Surrogate-model predictions

Calculations on Ibam Ti6Ge5 (010)/Pnma YFeO3 (100) with estimated r2SCAN+rVV10 (remark: this method failed a lab check: work of separation) yield a work of separation of 2.48 J/m².